Values estimated by a neural network (not first-principles results):

Zn3P4O13 (Pm) was studied in ML-r2SCAN + spin-orbit coupling, where its VB spin-splitting coefficient α equals 0.037 eV Å. Cs$_{2}$RbMg$_{2}$F$_{7}$ (cesium rubidium magnesium fluoride) (No. 2) was studied in ML-r2SCAN + spin-orbit coupling, where its VB spin-splitting coefficient α equals 0.000 eV Å. Ca$_{4}$ZnS$_{5}$ (calcium zinc sulfide) (No. 71) was studied in ML-r2SCAN + spin-orbit coupling, where its VB spin-splitting coefficient α equals 0.000 eV Å. Within ML-r2SCAN + spin-orbit coupling, Ba$_{6}$Sb$_{2}$PN (No. 14) is found to have a VB spin-splitting coefficient α of 0.000 eV Å. KTlAgBr$_{3}$ (potassium thallium silver bromide) (No. 11) was studied in ML-r2SCAN + spin-orbit coupling, where its VB spin-splitting coefficient α equals 0.000 eV Å. Within ML-r2SCAN + spin-orbit coupling, Pb$_{5}$Zr$_{3}$Hf$_{2}$O$_{15}$ (lead zirconium hafnium oxide) (No. 160) is found to have a VB spin-splitting coefficient α of 0.272 eV Å. Within ML-r2SCAN + spin-orbit coupling, Ba$_{7}$ThB$_{6}$O$_{18}$ (No. 148) is found to have a VB spin-splitting coefficient α of 0.000 eV Å. Fr$_{3}$SeClO$_{4}$F$_{4}$ (No. 2) was studied in ML-r2SCAN + spin-orbit coupling, where its VB spin-splitting coefficient α equals 0.000 eV Å.